# Neural-network predictions for real and hypothetical materials (not calculations)

Within ML-HSE06, ScSb$_3$S$_8$ (R$\bar{3}$m) is found to have a predicted band gap of 0.00 eV.
Within ML-HSE06, ordered In$_{0.75}$Al$_{0.25}$Se (P6$_3$mc) is found to have a predicted band gap of 1.42 eV.
TlKGeS$_3$ (C2/m) was studied in ML-HSE06, where its predicted band gap equals 2.58 eV.
Within ML-HSE06, Ba2BeSb2 (Ibam) is found to have a predicted band gap of 0.74 eV.
CrIrPtO$_6$ (P$\bar{3}$1c) was studied in ML-HSE06, where its predicted band gap equals 0.06 eV.
Within ML-HSE06 with spin-orbit coupling, CuZn$_2$AlMn$_9$Se$_{10}$S$_{12}$ (P$\bar{4}$) is found to have a predicted band gap of 0.04 eV.
Ni$_2$CaO$_4$ (Cmcm) was studied in ML-HSE06, where its predicted band gap equals 0.00 eV.
Within ML-HSE06+D3, SrHfS3 (R3c) is found to have a predicted band gap of 2.50 eV.
Within ML-HSE06, Ga$_4$MgS$_7$ (C2) is found to have a predicted band gap of 3.28 eV.
Within ML-HSE06, AgAlO$_2$ (silver aluminium oxide) (C2/m) is found to have a predicted band gap of 2.68 eV.
Within an ML model of an optimally tuned hybrid with spin-orbit coupling, Ag$_2$Ba$_2$Te$_3$ (C2/m) is found to have a predicted band gap of 1.91 eV.
Within ML-HSE06, B$_2$P$_4$O$_3$ (Pca2$_1$) is found to have a predicted band gap of 2.39 eV.
RhBa$_2$SrO$_6$ (P2$_1$/c) was studied in ML-HSE06, where its predicted band gap equals 1.47 eV.
Ag$_2$PS$_3$O (C2/m) was studied in ML-HSE06, where its predicted band gap equals 1.66 eV.
C$_{10}$H$_{10}$FN$_2$O$_2$V (C2/c) was studied in ML-HSE06, where its predicted band gap equals 3.65 eV.
VThN$_3$ (R3c) was studied in ML-HSE06, where its predicted band gap equals 2.03 eV.
Within ML-HSE06, ScLa$_2$PS$_6$ (C2/c) is found to have a predicted band gap of 2.52 eV.
Within ML-HSE06, Ta$_2$NiSe$_5$ (TNSe) (Cmcm) is found to have a predicted band gap of 0.00 eV.
Within ML-HSE06, NiBa$_2$SeO$_6$ (R$\bar{3}$m) is found to have a predicted band gap of 3.48 eV.
Within ML-HSE06, C$_{13}$H$_{16}$Cl$_2$N$_4$O$_4$S (P$\bar{1}$) is found to have a predicted band gap of 3.86 eV.
RhSeBr (P2$_1$/m) was studied in ML-HSE06, where its predicted band gap equals 1.51 eV.
Ba$_4$O$_4$Se$_3$ (P1) was studied in ML-HSE06, where its predicted band gap equals 2.99 eV.
Y$_4$N$_2$Po$_3$ (Pnna) was studied in ML-HSE06, where its predicted band gap equals 1.59 eV.
DyKGeS$_3$ (P2$_1$/m) was studied in ML-HSE06 (remark: 4f levels left out), where its predicted band gap equals 1.74 eV.
Rh$_3$PdNi$_5$AlTa$_2$ (I$\bar{4}$2d) was studied in ML-HSE06, where its predicted band gap equals 0.00 eV.
Within ML-GW (G₀W₀@r²SCAN), Zn2GaSbN4 (P21/c) is found to have a predicted band gap of 1.87 eV.
Within ML-HSE06, Na2AcPu3O12 (C2/m) is found to have a predicted band gap of 2.27 eV.
WTiO$_4$ (P2$_1$3) was studied in ML-DD-RSH-CAM with spin-orbit coupling, where its predicted band gap equals 1.29 eV.
Within ML-HSE06, ZnTi6Cl12 (P-1) is found to have a predicted band gap of 1.52 eV.
Within ML-HSE06, Ti$_4$EuNa$_2$O$_{10}$F (P2$_1$/m) is found to have a predicted band gap of 3.51 eV.
Within ML-HSE06, La$_{12}$Ag$_6$Te$_{10}$Pd$_3$S$_5$ (Pmm2) is found to have a predicted band gap of 0.08 eV.
Within ML-HSE06+D3, SnMnBi$_2$S$_6$ (P$\bar{1}$) is found to have a predicted band gap of 1.17 eV.